Surrogate-model predictions

Formula, Functional, Remark, Result
P42/mmc PtS(110) on Pm-3m KMnF3(111), surrogate r2SCAN+rVV10, -, work of separation per unit area 0.9 J/m2
cubic MgS(100)/orthorhombic LiC(011) stack, surrogate r2SCAN+rVV10, -, work of separation per unit area 0.72 J/m2
anti-PbCl2-type Cs2S(101)/rhombohedral AgScO2(0001) stack, surrogate r2SCAN+rVV10, -, work of separation per unit area 1.47 J/m2
hexagonal Ta4AlC3(0001)/tetragonal TaO2(110) stack, surrogate r2SCAN+rVV10, -, work of separation per unit area 2.89 J/m2
cubic GeTe(110)/cubic CuI(110) stack, surrogate r2SCAN+rVV10, -, work of separation per unit area 0.61 J/m2
CuAu(101) coating on wolframite-type MgWO4(010), surrogate r2SCAN+rVV10, this method failed a lab check: a work of adhesion's change between two substrates, interface separation energy 0.64 J/m2
cubic YMg(111)/trigonal SrMg2Sb2(10-11) stack, surrogate r2SCAN+rVV10, this method failed a lab check: work of separation, work of separation per unit area 1.24 J/m2
cubic TbHg(100)/cubic BaSe(100) stack, surrogate r2SCAN+rVV10, this method failed a lab check: work of separation, work of separation per unit area 0.89 J/m2
Pm-3m CoAl(110) on Pnnm CrB4(100), surrogate r2SCAN+rVV10, -, work of separation per unit area 4.45 J/m2
cubic HfC(100)/tetragonal Sr4As2O(001) stack, surrogate r2SCAN+rVV10, this method failed a lab check: work of separation, work of separation per unit area 0.72 J/m2
Re(0001) on BeO(10−10) (wurtzite structure), surrogate r2SCAN+rVV10, this method failed a lab check: a work of adhesion's change between two substrates, interface separation energy 0.89 J/m2
cubic YP(100)/antiperovskite Ti3InN(100) stack, surrogate r2SCAN+rVV10, -, work of separation per unit area 2.81 J/m2
rhombohedral SrCN2(01-12)/rhombohedral PrAlO3(01-12) stack, surrogate r2SCAN+rVV10, -, work of separation per unit area 1.2 J/m2
orthorhombic NiFe2O4(100) [spinel (110)]/spinel Mg2GeO4(110) stack, surrogate r2SCAN+rVV10, -, work of separation per unit area 4.62 J/m2
hexagonal Ti5Si3(10-10)/tetragonal Hf3Te2(001) stack, surrogate r2SCAN+rVV10, -, work of separation per unit area 1.84 J/m2
hexagonal Pt2Si3(0001)/rhombohedral RbPrSe2(10-14) stack, surrogate r2SCAN+rVV10, this method failed a lab check: work of separation, work of separation per unit area 0.91 J/m2
Cmc21 Ca3Ti2O7(100) on P21/c Ca3WO6(010), surrogate r2SCAN+rVV10, -, work of separation per unit area 1.07 J/m2
orthorhombic SrSn(001)/cubic ScAl3(110) stack, surrogate r2SCAN+rVV10, -, work of separation per unit area 1.38 J/m2
cubic TiC(100)/perovskite YScO3(100) stack, surrogate r2SCAN+rVV10, this method failed a lab check: work of separation, work of separation per unit area 1.78 J/m2
orthorhombic Bi2TeO6(010)/hexagonal ZnS(0001)B stack, surrogate r2SCAN+rVV10, -, work of separation per unit area 0.73 J/m2
P21/m TiS3(001) on P4/mbm KAlF4(001), surrogate r2SCAN+rVV10, -, work of separation per unit area 0.14 J/m2
R-3c Ni3C(01-12) on Pm-3m TiRu(100), surrogate r2SCAN+rVV10, -, work of separation per unit area 5 J/m2
C2/m Ni3Sn4(20-1) on P-3m1 HfTe2(0001), surrogate r2SCAN+rVV10, -, work of separation per unit area 0.62 J/m2
Fdd2 Ag2O3(010) on F-43m BP(110), surrogate r2SCAN+rVV10, -, work of separation per unit area 4.79 J/m2
Ca(111) coating on Ta-terminated TaN(0001) (tungsten carbide type), surrogate r2SCAN+rVV10, "this method has passed no lab check, and failed one on pairs that react", interface separation energy 2.64 J/m2
I41/amd Sn(100) on Pnma CaZrO3(100), surrogate r2SCAN+rVV10, this method failed a lab check: work of separation, work of separation per unit area 0.75 J/m2
bcc Ta(110)/fcc Ni(100) stack, surrogate r2SCAN+rVV10, -, work of separation per unit area 5.21 J/m2
tetragonal Ba3In2O6(001)/cubic ZnGa2O4(100) stack, surrogate r2SCAN+rVV10, -, work of separation per unit area 1.5 J/m2
cubic PrN(100)/orthorhombic ZnSiN2(010) stack, surrogate r2SCAN+rVV10, -, work of separation per unit area 2.52 J/m2
rhombohedral Y2C(10-14)/bcc Na(111) stack, surrogate r2SCAN+rVV10, -, work of separation per unit area 0.69 J/m2
body-centered tetragonal In(101)/orthorhombic TlAgTe(001) stack, surrogate r2SCAN+rVV10, this method failed a lab check: work of separation, work of separation per unit area 0.79 J/m2
Mg(0001) coating on N-terminated TaN(10−12) (tungsten carbide type), surrogate r2SCAN+rVV10, "this method has passed no lab check, and failed one on pairs that react", interface separation energy 2.3 J/m2